Machine-learning estimates, not calculations

| Crystal | Theory | Remark | Ideal work of separation [J/m2] |
|---|---|---|---|
| tetragonal HgI2(001) deposited on tetragonal CdZnTe2(001) [zincblende (100)] | ML-estimated r2SCAN+rVV10 | - | 0.26 |
| I4/mmm HfH2(101) on P63/mmc AuSn(0001) | ML-estimated r2SCAN+rVV10 | - | 2 |
| F-43m BeS(110) on Fd-3m Ge(111) | ML-estimated r2SCAN+rVV10 | - | 0.77 |
| monoclinic TaSe3(001) deposited on pyrochlore Gd2Ti2O7(110) | ML-estimated r2SCAN+rVV10 | this method failed a lab check: work of separation | 0.42 |
| Fm-3m K2O(111) on Fd-3m Si(100) | ML-estimated r2SCAN+rVV10 | - | 1.66 |
| tetragonal TaTe4(100) deposited on cubic CaO(100) | ML-estimated r2SCAN+rVV10 | this method failed a lab check: work of separation | 0.41 |
| tetragonal WB(001) deposited on orthorhombic FeAl3Si2(100) | ML-estimated r2SCAN+rVV10 | - | 2.99 |
| Fm-3m YH2(110) on P42/mnm RuO2(110) | ML-estimated r2SCAN+rVV10 | - | 3.86 |
| trigonal CaMg2Sb2(0001) deposited on cubic GaAs(111)A | ML-estimated r2SCAN+rVV10 | - | 0.95 |
| monoclinic CoGe(100) deposited on orthorhombic TiGe2(111) | ML-estimated r2SCAN+rVV10 | - | 2.65 |
| orthorhombic LaYO3(100) deposited on rhombohedral RbTmO2(0001) | ML-estimated r2SCAN+rVV10 | - | 0.28 |
| tetragonal BaO2(001) deposited on tetragonal Sr2ZnN2(001) | ML-estimated r2SCAN+rVV10 | - | 1.13 |
| cubic V3Sb(100) deposited on t-ZrO2(001) | ML-estimated r2SCAN+rVV10 | this method failed a lab check: work of separation | 2.23 |
| hexagonal WC(11-20) deposited on hexagonal Hf5Al3N(10-10) | ML-estimated r2SCAN+rVV10 | - | 3.9 |
| cubic HfW2(111) deposited on hexagonal Ta4AlC3(0001) | ML-estimated r2SCAN+rVV10 | - | 6.42 |
| anti-ThCr2Si2-type La2BiO2(101) deposited on orthorhombic OsAs2(010) | ML-estimated r2SCAN+rVV10 | this method failed a lab check: work of separation | 1.29 |
| γ-Li3PO4(100) deposited on monoclinic AlNbO4(20-1) | ML-estimated r2SCAN+rVV10 | - | 0.48 |
| orthorhombic Pt3Ge2(001) deposited on orthorhombic CuSbS2(001) | ML-estimated r2SCAN+rVV10 | this method failed a lab check: work of separation | 0.84 |
| trigonal Ti2O(0001) deposited on t-ZrO2(001) | ML-estimated r2SCAN+rVV10 | this method failed a lab check: work of separation | 3.65 |
| hexagonal Tb(10-10) deposited on hexagonal AlN(11-20) | ML-estimated r2SCAN+rVV10 | this method failed a lab check: work of separation | 2.43 |
| Im-3 IrAs3(100) on Fd-3m Si(100) | ML-estimated r2SCAN+rVV10 | - | 2.01 |
| cubic Ir(100) deposited on orthorhombic Ba3P4(110) | ML-estimated r2SCAN+rVV10 | this method failed a lab check: work of separation | 2.92 |
| I4/mmm ZrAl3(101) on I4/mmm TaNi2(110) | ML-estimated r2SCAN+rVV10 | - | 3.77 |
| CrB-type NiB(010) deposited on cubic CdS(110) | ML-estimated r2SCAN+rVV10 | this method failed a lab check: work of separation | 0.91 |